To the reader: each result here is what a machine-learned model estimates the named functional would give, not a calculation or measurement. Some random noise has been added.

The surrogate HSE06 prediction for the binding energy (> 0 is attractive) for neutral pair from neutral constituents of S substituting for Ge adjacent to Zr substituting for Ge in zinc blende SiGe (alloy with ordered site occupancy) is about 0.95 eV.
The surrogate r²SCAN data give the interfacial work of separation (both surfaces relaxed, impurity retained by the one that binds it more strongly) for Pb(001)/WSi2(110) with F impurities at 7.8e14 cm⁻² between film and substrate (remark: not checked against measurements) as 0.73 J/m2.
This section concerns F at an interstitial site where NiSi meets Ge(110) (remark: an idealized interface), whose best-site segregation energy in surrogate r²SCAN is about -1.0 eV.
The surrogate r²SCAN functional places the segregation energy (minimum dopant energy over interface sites minus its energy within the semiconductor) for an extra Na atom between lattice sites at the buried interface of Ru (hcp)-covered Ge(110) (remark: an idealized interface) at about -1.0 eV.
With exchange and correlation described by surrogate HSE06, the binding energy of the complex (neutral defects, energy released on pairing) for the Ba-Ag pair (Ba_Zn–Ag_i) in cubic ZnS is about 0.8 eV.
